Values estimated by a neural network for materials that may not exist (not calculations).

1. monolayer α-In2Se3 (octahedral In down) in contact with Ru(11-20): ML-r2SCAN+rVV10 with HSE06 band edges (remark: this method failed a lab check) Schottky barrier height for electrons -0.05 eV
2. monolayer MoTe2 in contact with NbS2: ML-r2SCAN+rVV10 with HSE06 band edges (remark: this method failed a lab check) Schottky barrier height for electrons 1.41 eV
3. monolayer SnSe2 on Td-WTe2: ML-r2SCAN+rVV10 with HSE06 band edges (remark: this method failed a lab check) Schottky barrier height for electrons 0.21 eV
4. monolayer phosphorene in contact with Td-MoTe2: ML-r2SCAN+rVV10 with HSE06 band edges (remark: this method failed a lab check) Schottky barrier height for electrons 0.93 eV